Output of a DFT surrogate for real and hypothetical materials (not calculations)

| Crystal | Space group | Functional | Remark | Result |
|---|---|---|---|---|
| rhombohedral Ni3CrSi4 | R3, #146 | ML-r²SCAN | - | bulk resistivity × electron mean free path 51.2 ×10⁻¹⁶ Ω m² |
| monoclinic Li2SnC4O8 | C2/c, #15 | ML-r2SCAN + spin-orbit coupling | - | valence-band spin splitting Δv 0.00 meV |
| hexagonal Be3Fe2U | P6/mmm, #191 | ML-r²SCAN | - | reflectance at 450 nm 57.2 % |
| amorphous Co46B54 | - | ML-r²SCAN | a learned potential made the glass | mean coordination number ⟨r⟩ 10.8 |
| HfZr3Mo8O32 | Pm | ML-r2SCAN shifted to the HSE06 gap | - | η_max of an ideal 0.5 μm thick solar cell (direct transitions only) 0.0 % |
| Lu2VO5 | P21/m | ML-r2SCAN+U | - | effective hole mass for density of states calculations 9.4 m₀ |
| rhombohedral Hf3Sr2 | R-3m, #166 | ML-r²SCAN | - | wavelength of the dip in R(λ) 552 nm |
| hexagonal AlB2(10-11) on top of tetragonal KGa3(112) | - | ML-r2SCAN+rVV10 with HSE06 band edges | this method failed a lab check | EF − Ev at the interface 0.08 eV |
| orthorhombic AlAg3Mg4 | Pmm2, #25 | ML-r²SCAN | - | heat of formation with spin-orbit effects included -0.13 eV atom⁻¹ |
| tetragonal Ba5Sb2NTe | P4/mmm, #123 | ML-r2SCAN+rVV10 | - | minimum reflectance of the dip 23.6 % |
| monoclinic Sc2GeSe5 | P21/c, #14 | ML-r2SCAN + spin-orbit coupling | - | CB spin splitting 0.0 meV |
| HfAu4Ga | C2/m | ML-r²SCAN | - | single-crystal elastic constant C66 57.5 GPa |